Machine-learning estimates, not calculations

α-alumina [No. 167], gallium–phosphorus complex (GaAl–PO) | surrogate HSE06 | binding energy of the complex (positive means attraction) for Ga_Al^{0} + P_O^{5+} → (Ga_Al-P_O)^{5+} 0.56 eV